| Formula | Symmetry | Theory | Electronic part of the relative permittivity (ε_el) |
|---|---|---|---|
| TiTl₂CaS₄ | I222 | ML-HSE06 | 6.3 |